Estimated by a model fitted to DFT

Task: estimate the surrogate r²SCAN result for migration of the Na_Al–V_Al pair in corundum Al2O3 (R-3c, no. 167) (q=-5).
Answer: migration barrier 2.46 eV

Q: What does surrogate HSE give for Bi hopping between interstitial positions in polar orthorhombic HfO2 (Pca21, no. 29) (q=+1)?
A: The migration barrier is 1.6 eV.

Task: estimate the estimated r²SCAN result for P hopping between interstitial positions in bixbyite In2O3 (Ia-3, no. 206) (q=+1).
Answer: migration barrier 1.56 eV

Task: estimate the surrogate HSE result for Ta hopping between interstitial positions in cuprite Cu2O (Pn-3m, no. 224) (q=+3).
Answer: migration barrier 1.34 eV

Task: estimate the estimated r²SCAN result for As hopping between interstitial positions in rhombohedral LaAlO3 (R-3c, no. 167) (q=+1).
Answer: migration barrier 1.32 eV

Q: What does estimated r²SCAN give for Mo hopping between interstitial positions in diamond-cubic C (Fd-3m, no. 227) (q=+2)?
A: The migration barrier is 3.38 eV.

Task: estimate the estimated r²SCAN result for Cl hopping between interstitial positions in bixbyite Y2O3 (Ia-3, no. 206) (q=-1).
Answer: migration barrier 1.62 eV

Task: estimate the ML-estimated HSE result for Cr migration by the interstitial mechanism in Y3Al5O12 (Ia-3d) (garnet, charge +2).
Answer: migration barrier 0.85 eV

Task: estimate the surrogate r²SCAN result for Sb migration by the interstitial mechanism in WSe2 (P63/mmc) (bulk 2H, charge +1).
Answer: migration barrier 1.15 eV

Q: What does ML-r²SCAN give for Fe migration by the vacancy mechanism in Si (Fd-3m) (diamond-cubic, on Si's site, paired with a vacancy of Si, charge -2)?
A: The migration barrier is 1.53 eV.

Q: What does ML-r²SCAN give for Mo hopping between interstitial positions in zinc-blende ZnS (F-43m, no. 216) (q=+2)?
A: The migration barrier is 1.07 eV.

Q: What does estimated r²SCAN give for Lu hopping between interstitial positions in α-quartz SiO2 (P3221, no. 154) (q=+3)?
A: The migration barrier is 0.66 eV.

Q: What does estimated r²SCAN give for H hopping between interstitial positions in orthorhombic NiSi (Pnma, no. 62)?
A: The migration barrier is 0.49 eV.

Task: estimate the estimated HSE result for Ag hopping between interstitial positions in zinc-blende BAs (F-43m, no. 216) (q=0).
Answer: migration barrier 0.97 eV

Task: estimate the estimated r²SCAN result for migration of the Cr_Si–V_Si pair in 4H-SiC (P63mc, no. 186) (q=0).
Answer: migration barrier 5.3 eV

Q: What does ML-estimated r²SCAN give for migration of the As_Ta–V_Ta pair in rock-salt TaC (Fm-3m, no. 225)?
A: The migration barrier is 4.48 eV.

Q: What does ML-HSE give for N migration by the interstitial mechanism in SnO2 (P42/mnm) (rutile, charge -1)?
A: The migration barrier is 1.7 eV.

Task: estimate the ML-HSE result for Ti hopping between interstitial positions in zinc-blende CdTe (F-43m, no. 216) (q=+4).
Answer: migration barrier 1.4 eV

Task: estimate the ML-estimated r²SCAN result for migration of the Si_O–V_O pair in monoclinic ZrO2 (P21/c, no. 14) (q=-2).
Answer: migration barrier 3.03 eV

Q: What does surrogate r²SCAN give for Au hopping between interstitial positions in zircon-type HfSiO4 (I41/amd, no. 141) (q=+3)?
A: The migration barrier is 0.95 eV.

Q: What does ML-estimated r²SCAN give for Ti hopping between interstitial positions in wurtzite ZnO (P63mc, no. 186) (q=+1)?
A: The migration barrier is 1 eV.

Task: estimate the ML-predicted r²SCAN result for migration of the C_Ge–V_Ge pair in rutile GeO2 (P42/mnm, no. 136) (q=-4).
Answer: migration barrier 2.79 eV

Task: estimate the ML-r²SCAN result for Fe hopping between interstitial positions in β-Ga2O3 (C2/m, no. 12) (q=+4).
Answer: migration barrier 0.97 eV